## Ca$_2$GaSi (P2$_1$/m, monoclinic)
ML-r2SCAN results
Drude plasma frequency: 2.5 eV

## La2MgAg4Ga3 (P-4m2)
ML-r2SCAN results
Drude plasma frequency: 4.2 eV

## SnGe$_2$Sb$_3$Rh$_3$ (Imm2, orthorhombic)
ML-r2SCAN+rVV10 results
Drude plasma frequency: 3.2 eV

## La$_2$Pd$_3$Au$_4$ (Cmcm, orthorhombic)
ML-r2SCAN results
Drude plasma frequency: 3.2 eV

## LaScCr$_2$Ga$_2$ (P$\bar{3}$m1, trigonal)
ML-r2SCAN results
Drude plasma frequency: 2.5 eV

## Sr$_2$ZnSbO$_6$ (I4/mmm, tetragonal)
ML-r2SCAN results
Drude plasma frequency: 2.0 eV

## Co$_6$GaGe (Pmm2, orthorhombic)
ML-r2SCAN results
Drude plasma frequency: 5.2 eV

## Cu$_2$Au$_7$Si$_2$ (C2/m, monoclinic)
ML-r2SCAN results
Drude plasma frequency: 5.4 eV

## GaTi$_3$N$_4$ (I4/mmm, tetragonal)
ML-r2SCAN results
Drude plasma frequency: 5.8 eV

## La$_3$Zn$_8$Fe$_{16}$Rh$_9$ (C2/m, monoclinic)
ML-r2SCAN results
Drude plasma frequency: 2.7 eV

## Sr$_4$PdCBi (Ama2, orthorhombic)
ML-r2SCAN results
Drude plasma frequency: 1.9 eV

## Zn$_{11}$InCo$_2$Ag$_2$Te$_8$ (P1, triclinic)
ML-r2SCAN+rVV10 results
Drude plasma frequency: 0.9 eV